According to ML-r2SCAN, intermetallic BaAu₂Al₂ (C2/c) has an elastic shear modulus of 24.5 GPa.
At the ML-r2SCAN+rVV10 with HSE06 band edges level, the interface between Pt (001) and LaAlO₃ (101̄0) (rhombohedral perovskite type) shows an electron Schottky barrier of 2.77 eV.
According to ML-HSE06, amorphous Sb13As4Te64Ga19 (remark: a learned potential made the glass) has an estimated electronic gap not counting tail states of 1.33 eV.
According to ML-r2SCAN+rVV10, amorphous La50Fe50 oxide (remark: a learned potential made the glass) has a mass density of 5.87 g/cm³.
According to ML-r2SCAN with HSE06's shift, amorphous Bi49Zr35Te16 oxide (remark: a learned potential made the glass; this method failed a lab check) has an estimated Tauc gap energy E_T of 3.54 eV.
At the ML-r2SCAN+rVV10 level, La(001) on AlN(10−10) (wurtzite structure) (remark: this method failed a lab check) shows an interface separation energy of 2.18 J/m^2.
According to ML-r2SCAN+rVV10 with HSE06 band edges, Pm-3m HoRh(100) on P42/mnm MgF2(101), fit 2 (remark: this method failed a lab check; 4f levels left out) has an electron Schottky barrier of 2.54 eV.
According to ML-HSE06 + SOC, a ZnTe/CdS₀.₂₅Se₀.₆₈₇₅Te₀.₀₆₂₅ heterostructure, (001) orientation, at the in-plane lattice constant of InP (remark: this method failed a lab check) has a conduction-band offset (CdS₀.₂₅Se₀.₆₈₇₅Te₀.₀₆₂₅ minus ZnTe) of -1.50 eV.
At the ML-r2SCAN+U level, zirconium lead oxide (ZrPbO₄) (I4₁/amd) shows an E_form of -2.27 eV per atom.
At the ML-r2SCAN level, dilute-limit Zn incorporation in body-centered tetragonal indium shows an enthalpy of dissolution of the solute from its elemental form of 0.41 eV.
According to ML-RPBE, the (112̄0) face of silver scandium sulfide (AgScS₂) (R3m) has a RPBE ΔE_ads(*H) of 1.13 eV.
According to ML-r2SCAN+rVV10, Tl₈SeSBr₄ (Pm) has an effective mass of electrons of 0.40 m₀.
At the ML-r2SCAN with HSE06 band edges level, the CrB/ZnTe (001) contact (remark: this method failed a lab check) shows an electron Schottky barrier of 1.38 eV.
According to ML-r2SCAN, intermetallic Sr₃Mg₂Pd₉(110) (F4̄3m) has a γ_surf of 1.10 J/m^2.
According to ML-r2SCAN+U, RaNiAtO₆ (C2) has a hole eff. mass of 7.8 m₀.
At the ML-r2SCAN level, amorphous Ni72Al28 oxide (remark: a learned potential made the glass) shows a static k value of 11.1.
According to ML-r2SCAN+rVV10, N₁₀H₁₄ (P2₁/c) has an effective mass of electrons of 1.83 m₀.
According to ML-r2SCAN+U+rVV10, Sr4Mn2NI9 (P4/nmm) has a bulk modulus K of 23.8 GPa.
At the ML-r2SCAN with HSE06 band edges level, the PtSb/BeTe (001) contact (remark: this method failed a lab check) shows an electron Schottky barrier of 1.98 eV.
According to ML-r2SCAN, the Y₃Bi/amorphous HfO₂ interface (remark: a learned potential made the glass; this method failed a lab check) has an effective work function of 3.24 eV.
At the ML-r2SCAN+rVV10 level, the (230) face of cadmium zinc selenide (CdZn₃Se₄) (Pmn2₁) shows a γ_surf of 0.47 J/m^2.
At the ML-r2SCAN level, the largely disordered HfBe/amorphous Al₂O₃ interface (remark: a learned potential made the glass) shows a W_sep (unrelaxed) of 4.11 J/m^2.
According to ML-r2SCAN+rVV10, amorphous Zr₀.₅₉Ti₀.₂₅Ta₀.₁₆O₂.₀₈ (remark: a learned potential made the glass) has a mass density of 5.65 g/cm³.
According to an ML model of a dielectric-dependent hybrid + SOC, a β-AlIn₀.₅Ga₀.₅O₃/β-Al₀.₇₅Ga₁.₂₅O₃ heterostructure, (2̄01) orientation, at the in-plane lattice constant of β-Al₁.₂₅Ga₀.₇₅O₃ (remark: this method failed a lab check) has a valence-band offset (β-AlIn₀.₅Ga₀.₅O₃ minus β-Al₀.₇₅Ga₁.₂₅O₃) of 0.44 eV.